These notes report only estimates from a machine-learned model of what the named methods would give, not calculations or measurements. Some random noise has been added.

Turning to the Co_i defect where In meets Si(110) (remark: an idealized interface), the estimated DFT (r2SCAN) segregation energy (final minus initial energy as the dopant leaves the semiconductor interior for the best interface site) amounts to -2.0 eV.
Within the estimated DFT (r2SCAN) approximation, the best-site segregation energy (interface minus semiconductor interior) for As occupying one Si site located at the Si(100)/a-In0.8Nb0.2O1.7 boundary (remark: an idealized interface; a learned potential made the glass) takes the value about -0.2 eV.
At the estimated DFT (r2SCAN) level, the minimum segregation energy (interface minus semiconductor interior, at the most favourable site) for interstitial vanadium at the plane of contact between Ni3Ge and Ge(110) (remark: an idealized interface) is -2.8 eV.
The solute segregation energy (energy with the dopant at its preferred interface site less that with it in the semiconductor) obtained with estimated DFT (r2SCAN) for a single Co interstitial sitting between the V5Si3 film and the SiGe(100) surface (remark: an idealized interface) is -2.7 eV.
In estimated DFT (r2SCAN), the dopant segregation energy (positive if the dopant prefers the semiconductor interior to every interface site) associated with an extra Cr atom between lattice sites placed at the a-Zr0.9Y0.1O1.95-on-Si(100) interface (remark: an idealized interface; a learned potential made the glass) is 0.38 eV.
Estimated DFT (r2SCAN) dopant segregation energy for the Y5Si3/Ge(100) heterointerface hosting interstitial Mn (remark: an idealized interface): about -2.87 eV.
The interface segregation energy for an interface between La and Si(100) containing one Ta atom in an interstitial position (remark: an idealized interface), according to estimated DFT (r2SCAN), is -2.04 eV.
The best-site segregation energy (interface minus semiconductor interior) that estimated DFT (r2SCAN) assigns to B at an interstitial site at the interface between Cr and SiGe(100) (remark: an idealized interface) is about -0.63 eV.
